- Cs<sub>2</sub>CdBr<sub>4</sub> (dicesium cadmium tetrabromide) (Pnma, orthorhombic), (001) surface: ML-r2SCAN+rVV10 ionization energy 6.3 eV
- Y2MgPt3O4 (P-4m2): ML-r²SCAN unscreened plasma frequency 4.2 eV
- Fe<sub>3</sub>Co<sub>3</sub>Pt<sub>7</sub>O<sub>7</sub> (Pca2<sub>1</sub>, orthorhombic): ML-r²SCAN G 55 GPa
- LiZr<sub>5</sub>Ag<sub>6</sub>(131) surface (C2/m, monoclinic): ML-r²SCAN surface energy σ 1.4 J/m2
- C6H6RuN5 (Pmmn): ML-r2SCAN and r2SCAN+rVV10 static dielectric constant ε<sub>0</sub> 4.2
- Ca<sub>3</sub>Sb<sub>2</sub>Ga<sub>4</sub> (P-6m2, hexagonal): ML-r²SCAN heat of formation -0.7 eV atom⁻¹
- Os2VGe (P4/mmm), (001) surface: ML-r²SCAN electron work function 4.7 eV
- SrAg<sub>5</sub>(0001) [P6/mmm] with a NdZn(111) [Pm-3m] overlayer: ML-r2SCAN+rVV10 (remark: this method failed a lab check) work of separation per unit area 2.2 J/m2
- LaGe<sub>3</sub>N<sub>5</sub> (P2<sub>1</sub>/c, monoclinic): ML-r²SCAN incompressibility 129 GPa
- C14H20O2 (P-1): ML-r²SCAN CBM effective mass 5 m0
- SnC<sub>2</sub>NH<sub>8</sub>I<sub>3</sub>(-111) surface (P1, triclinic): ML-r²SCAN surface energy σ 0.0 J/m2
- a-HfSiO<sub>4</sub>/crystalline Au<sub>3</sub>Cu interface: ML-r²SCAN (remark: a learned potential made the glass) rigid work of separation 0.3 J/m2